Surrogate-model predictions

Q: What does ML-HSE06 give for the Na_Hf–V_Si center in hafnium silicate (I41/amd) (remark: shallow levels aren't counted)?
A: The charge-state transition level (4-/3-) referenced to the VBM is 3.38 eV.

Q: What does surrogate HSE06 give for C on Si's site next to Se on C's site in 4H-SiC (P63mc)?
A: The binding energy for neutral pair from neutral constituents (positive means attraction) is 2.09 eV.